These calculated values have been blurred a little, so none is exact

Formula; Symmetry; System; Functional; Remark; Result
SnO; -; S(O) diffusing via V(O) in charge state 0, tetragonal; approximate r2SCAN; The lowest form's or the saddle's largest moves, in the smaller cell and then in HSE06, add up to over 0.8 Å, so HSE06's value is less sure; rate-limiting migration barrier (within the (0 0 1) plane) 1.12 eV
tetragonal rutile SnO2; -; vacant O site as a nearest neighbour of the O monovacancy; approximate HSE06; -; E_B (neutral) -0.15 eV
sapphire (Al2O3); -; C at a site normally held by O with substitutional C on the Al site as its nearest neighbour; approximate HSE06; a level of C_Al–C_O may be missing; transition level above valence band (+3/0) 3.21 eV
C; Fd-3m; interstitial Br atom [+1], diamond-cubic; approximate HSE06; -; activation energy for migration (in all three dimensions) 5.24 eV
Ni; -; Cu substituting Ni and migrating via a Ni vacancy, fcc; approximate r2SCAN; -; migration barrier (in all three dimensions) 1.32 eV
cubic CdTe; -; Ag occupying one Cd site immediately neighbouring Cl on the Te sublattice; approximate HSE06; -; binding energy with the Fermi level at mid-gap 0.68 eV
zinc-blende InP; -; 1NN complex of a vacant In site with substitutional Sn on the In site; approximate HSE06; "Sn_In–v_In(0) can rearrange into a lower defect; Sn_In–v_In can rearrange into a lower defect; v_In(0) can rearrange into a lower defect; the host may rearrange around v_In(0); v_In can rearrange into a lower defect"; neutral complex dissociation energy 1.33 eV
3C-SiC; -; O-on-C substitution directly beside C on the Si sublattice; approximate HSE06; -; fixed-charge binding energy for C_Si(0) + O_C(+1) → C_Si–O_C(+1) 2.05 eV
rutile (TiO2); -; O vacancy beside Mg substituting for Ti; approximate HSE06; sensitive to the host's soft mode; binding energy with pair and constituents neutral 5.48 eV
MoS2; P63/mmc; Cl hopping via vacancies, bulk 2H, on S's site, paired with a vacancy of S, charge +1; approximate HSE06; In r2SCAN, at the highest saddle, a mostly empty level lies below the host's valence edge, so the defect may not quite hold this charge there; migration barrier (within the (0 0 1) plane) 2.69 eV
bixbyite Y2O3; -; nearest-neighbor pair of hafnium in place of one yttrium atom and fluorine on the oxygen site; approximate HSE06; -; charge-conserving binding energy for F_O(+1) + Hf_Y(+1) → F_O–Hf_Y(+2) -0.29 eV
SiGe, ordered as zinc blende (the real alloy is random); -; C_Si-P_Si pair; approximate HSE06; "C_Si–P_Si(+1) can rearrange into a lower defect; C_Si–P_Si(0) can rearrange into a lower defect; at or just beyond a band edge in HSE06"; position of the +1/0 level above the VBM 1.15 eV
zinc-blende GaP; -; vacancy of Ga next to interstitial H; approximate HSE06; v_Ga can rearrange into a lower defect; charge-conserving binding energy for v_Ga(-3) + H_i(+1) → v_Ga–H_i(-2) 2.94 eV
zinc-blende ZnTe; -; P substituting for Te beside Al at a Zn site; approximate HSE06; -; neutral-state association energy 3.21 eV
HfO2; Pca21; substitutional Si on the Hf sublattice beside a N atom occupying an O site; approximate HSE06; N_O–Si_Hf(+4) has rearranged away from the named sites; transition level above valence band (+4/+3) 1.37 eV
rhombohedral LaAlO3; -; nearest-neighbor pair of a H_i interstitial and a N atom occupying an O site; approximate HSE06; the host may rearrange around N_O–H_i(+2); ε(+4/+2) − E_V 1.3 eV
hafnon, HfSiO4; -; F occupying one O site adjacent to a vacancy left by a missing Si atom; approximate HSE06; "the host may rearrange around F_O–v_Si(0); F_O–v_Si can rearrange into a lower defect; v_Si can rearrange into a lower defect"; stabilization energy of the pair in F_O(+1) + v_Si(-1) → F_O–v_Si(0) 2.99 eV
HfZrO4; Pc; single F atom replacing O and the Al-on-Hf substitution on neighbouring sites, an ordered alloy; approximate HSE06; -; (0/-1) level measured from the valence band maximum 6.05 eV
wurtzite GaN; P63mc; Sn substituting for Ga and a single Si atom replacing Ga on neighbouring sites; approximate HSE06; -; charge-neutral pair binding energy -0.12 eV
β-Si3N4; -; B on Si's site next to Hf on Si's site; approximate HSE06; some electrons of B_Si–Hf_Si(-2) may be the host's own; -1/-2 level relative to the VBM 5.1 eV
wurtzite AlN; P63mc; Zr on Al's site next to a vacancy of Al; approximate HSE06; v_Al can rearrange into a lower defect; binding energy with the Fermi level at the conduction band's bottom 0.81 eV
silicon; -; nearest-neighbor pair of Sn replacing a Si atom and Bi substituting for Si; approximate HSE06; -; binding energy (positive if they attract) (Bi_Si(+1) + Sn_Si(0) → Bi_Si–Sn_Si(+1)) -0.03 eV
bulk hexagonal BN; -; 1NN complex of one Be atom in place of a host B atom with one B atom in place of a host N atom; approximate HSE06; "B_N–Be_B(+3) may not be converged; B_N(+1) may not be converged"; complex binding energy with E_F at the valence band's top 5.74 eV
hexagonal La2O3; -; Ge on La's site next to a vacancy of La; approximate HSE06; "the host may rearrange around Ge_La–v_La(+1); the host may rearrange around Ge_La–v_La(0); Ge_La–v_La can rearrange into a lower defect"; location of ε(+1/0) above the valence band edge 0.87 eV